N4B (P4/nmm) | ML-r2SCAN | CIE L*: 44.8
Co2PdGe (cobalt palladium germanide) (P-6m2) | ML-r2SCAN | CIE L*: 81.1
CuTa6Se6 (C2/m) | ML-r²SCAN+rVV10 | CIE L*: 71.4
Sr-In compound Sr28In11 (Imm2) | ML-r2SCAN | CIE L*: 79.4